formula  space group  system  functional  remark  result
RuAl(110) coating on TaN(10$\bar{1}$1) (ε-TaN type)  -  -  ML-r²SCAN+rVV10  this method failed a lab check  interface separation energy 3.5 J m⁻²
amorphous Y80Si20 oxide  -  -  ML-r²SCAN with HSE06's shift  a learned potential made the glass; this method failed a lab check  predicted E$_g$ (Tauc) 5.6 eV
Al$_{0.95}$W$_{0.05}$O$_{1.37}$N$_{0.14}$ glass  -  -  ML-r²SCAN+rVV10  a learned potential made the glass  formation energy -3.0 eV atom⁻¹
TaV2 on Si(110), with segregated Ti  -  -  ML-DFT-r2SCAN  -  interface energy -0.2 J m⁻²
LaVO4  I41/a  Mo on V's site  ML-DD-RSH-CAM  further charges may be stable  transition level ε(+1/0) measured from the VBM 4.4 eV
Ca2AgGe3Pd14  Cm  -  ML-DFT-r2SCAN  -  ΔH$_f$ -0.5 eV atom⁻¹
Ba$_2$Ge$_2$Se$_5$  P2$_1$/c, No. 14  Se-site vacancy  ML-r²SCAN+rVV10 with HSE06 band edges  further charges may be stable  transition level ε(+1/0) measured from the VBM 0.5 eV
orthorhombic RuP$_2$(010) covered by hexagonal MoSe$_2$(0001)  -  -  ML-r²SCAN+rVV10  this method failed a lab check  work of separation per unit area 0.4 J m⁻²
Ni-In compound Ni$_3$In$_7$  Im$\bar{3}$m, No. 229  -  ML-DFT-r2SCAN  -  plasma energy ħω_p 4.5 eV
C12H8N4Se2  P21/c  -  ML-HSE06+D3  -  ΔH$_f$ 0.1 eV atom⁻¹
Cd$_{15}$MgCa$_7$Te$_2$S$_{21}$  Cmc2$_1$, No. 36  -  ML-DFT-HSE06  -  electronic dielectric constant 4.9
PtRbCl$_2$F  P2$_1$/m, No. 11  -  ML-r²SCAN+rVV10  -  effective mass (holes) 2.8 m₀